Machine-learning estimates for known or invented materials

RbUSbO6 (space group #74) by ML-r²SCAN => static dielectric constant 15
CuGa2TeS2 (space group #119) by ML-r²SCAN+rVV10, quasi-harmonic to first order => mean linear thermal expansion at 300 K by r2SCAN 9 10⁻⁶/K
Ho2Hg3Pb3 (space group #47) by ML-r²SCAN => resistivity at 300 K 28 μΩ cm
La8CoRuIr2 (100) surface (space group #10) by ML-r²SCAN => work function 2.7 eV
hafnium trisulfide (space group #63), F-on-S substitution, at the allowed chemical potentials that minimize its formation energy by ML-r²SCAN+rVV10 with HSE06 band edges (remark: further charges may be stable) => formation energy with Fermi level in mid gap 1.4 eV
NiTeO4 (space group #10), neutral vacant O site, O-rich regime by ML-r²SCAN+U => formation energy 1.9 eV
TiAl (101) deposited on lithium niobate-structured LiTaO3 (10−10) by ML-r²SCAN+rVV10 with HSE06 band edges => electron barrier 0.8 eV
CdAlSbTe (space group #160) by ML-r²SCAN+rVV10 => mean lattice thermal conductivity with one isotope of each element at 300 K by the Boltzmann equation in r2SCAN 8 W/(m K)
amorphous Ge31Ga21S48 by ML-r²SCAN+D3 (remark: a learned potential made the glass) => formation energy -0.3 eV/atom
amorphous Ni49Zr46B5 alloy by ML-r²SCAN (remark: a learned potential made the glass; the modulus is about 15% above a fully relaxed glass's) => Young's modulus 91 GPa
Ba3Ge6O12N2 (space group P-1) by ML-HSE => predicted band gap 4.6 eV
a-Sn19Te66Se15 by ML-r²SCAN with HSE06's shift (remark: a learned potential made the glass; this method failed a lab check) => predicted Tauc gap 0.4 eV